Approximate values from a learned model for real and hypothetical materials (not calculations)

We ran ML-r²SCAN on HgMg3S7Zn3 [Imm2, No. 44] and found that its shear modulus is 24.4 GPa.

When Y2O2Se (yttrium oxyselenide) [I4/mmm, No. 139] is calculated with ML-r²SCAN, the shear modulus is 42.6 GPa.

We ran ML-r²SCAN on AsHfSbTi [P-3m1, No. 164] and found that its shear modulus is 67 GPa.

When SrNd3Ga3Te4Se [Pm] is calculated with ML-r2SCAN+rVV10, the shear modulus is 30.7 GPa.